Approximate values from a learned model for known or invented materials (not first-principles results).

## amorphous SiO2/HfO2 with an oxide layer of 50% Ga and 50% Sc
ML-r²SCAN results
remark: a learned potential made the glass; this method failed a lab check; the HfO2 is largely crystalline
Vt shift: -0.034 V

## a-SiO2/a-HfO2 interface with V–Sc oxide interlayer (cation ratio 75:25)
ML-r²SCAN results
remark: a learned potential made the glass; this method failed a lab check; the HfO2 is largely crystalline
Vt shift: -0.181 V

## amorphous SiO2/HfO2 with an oxide layer of 50% Dy and 50% Zr
ML-r²SCAN results
remark: a learned potential made the glass; this method failed a lab check; the HfO2 is largely crystalline
Vt shift: -0.233 V

## a-SiO2/a-HfO2 interface with Rb–V oxide interlayer (cation ratio 75:25)
ML-r²SCAN results
remark: a learned potential made the glass; this method failed a lab check; the HfO2 is largely crystalline
Vt shift: -1.610 V

## a-SiO2/a-HfO2 interface with Lu–Tm oxide interlayer (cation ratio 50:50)
ML-r²SCAN results
remark: a learned potential made the glass; this method failed a lab check; the HfO2 is largely crystalline
Vt shift: -0.239 V

## a-SiO2/a-HfO2 interface with Ag–Zr oxide interlayer (cation ratio 50:50)
ML-r²SCAN results
remark: a learned potential made the glass; this method failed a lab check; the HfO2 is largely crystalline
Vt shift: -0.677 V

## a-SiO2/a-HfO2 interface with V–Li oxide interlayer (cation ratio 75:25)
ML-r²SCAN results
remark: a learned potential made the glass; this method failed a lab check; the HfO2 is largely crystalline
Vt shift: -0.522 V

## a-SiO2/a-HfO2 interface with Tb–Zr oxide interlayer (cation ratio 50:50)
ML-r²SCAN results
remark: a learned potential made the glass; this method failed a lab check; the HfO2 is largely crystalline
Vt shift: -0.247 V

## stack with Tb oxide between amorphous SiO2 and amorphous HfO2 at a coverage of 10.9×10¹⁴ cations/cm²
ML-r²SCAN results
remark: a learned potential made the glass; this method failed a lab check; the HfO2 is largely crystalline
Vt shift: -0.410 V

## amorphous SiO2/HfO2 with an oxide layer of 75% B and 25% Ge
ML-r²SCAN results
remark: a learned potential made the glass; this method failed a lab check; the HfO2 is largely crystalline
Vt shift: -0.151 V

## a-SiO2/a-HfO2 interface with Yb–Sr oxide interlayer (cation ratio 75:25)
ML-r²SCAN results
remark: a learned potential made the glass; this method failed a lab check; the HfO2 is largely crystalline
Vt shift: -0.528 V

## amorphous SiO2/HfO2 with an oxide layer of 75% Po and 25% Ti
ML-r²SCAN results
remark: a learned potential made the glass; this method failed a lab check; the HfO2 is largely crystalline
Vt shift: -0.826 V

## stack with a mixed oxide of dysprosium (50%) and yttrium (50%) between amorphous SiO2 and amorphous HfO2 at a coverage of 3.6×10¹⁴ cations/cm²
ML-r²SCAN results
remark: a learned potential made the glass; this method failed a lab check; the HfO2 is largely crystalline
Vt shift: -0.390 V

## amorphous SiO2/HfO2 with an oxide layer of 75% Mg and 25% V
ML-r²SCAN results
remark: a learned potential made the glass; this method failed a lab check; the HfO2 is largely crystalline
Vt shift: -0.272 V

## a-SiO2/a-HfO2 interface with Ac–Al oxide interlayer (cation ratio 75:25)
ML-r²SCAN results
remark: a learned potential made the glass; this method failed a lab check; the HfO2 is largely crystalline
Vt shift: -0.480 V

## a-SiO2/a-HfO2 interface with Ge–Tm oxide interlayer (cation ratio 50:50)
ML-r²SCAN results
remark: a learned potential made the glass; this method failed a lab check; the HfO2 is largely crystalline
Vt shift: -0.130 V